* Gd₉Zr₃Ga₃Co₇ (P3̄, #147): ML-r2SCAN meta-GGA total solar absorptance of an opaque surface 43.6 %
* Hf₂GaC (R3m, #160): ML-r2SCAN meta-GGA reflectance at a wavelength of 650 nm 49.6 %
* Ti₄Ta₂N₃S₃ (C2/c, #15): ML-r2SCAN meta-GGA D(EF) with spin-orbit interaction 0.447 per eV per atom
* Y₂ThRu₆ (R3̄m, #166): ML-r2SCAN meta-GGA equivalent Debye temperature for the first phonon frequency moment 259 K